# Estimates from a network trained on simulations for known or invented materials (not simulated directly)

ML-r2SCAN+rVV10 run on CsPOCl4 (C2) finished: electron effective mass = 1.05 m_e
ML-r2SCAN+rVV10 run on cubic KMnF3(110) with a rhombohedral AlF3(01-12) overlayer (remark: this method failed a lab check) finished: work of separation per unit area = 1.39 J m-2
ML-HSE06+SOC run on Cd0.125Zn0.875O/GaN heterojunction (substrate: ZnO(10−10)) (remark: this method failed a lab check) finished: conduction band offset ΔE_c (positive if lower in Cd0.125Zn0.875O) = 0.57 eV
ML-r2SCAN+rVV10 run on Ba(OH)2·H2O (Pmc2_1) finished: electron effective mass = 0.49 m_e
ML-r2SCAN+rVV10 run on ZnIn2SiP4 (I-42m) finished: effective mass of holes = 0.49 m_e
ML-r²SCAN run on CaGaC3 (Pmmm) finished: plasma energy = 4.79 eV
an ML model of a learned potential run on amorphous Si-La-Ta-O (cation ratio Si:La:Ta = 79:11:10) finished: mass per unit volume = 3.12 g/cc
ML-r²SCAN run on Tm2Ti3Ge4 (P21/c) (remark: 4f levels left out) finished: estimated E_g = 0.00 eV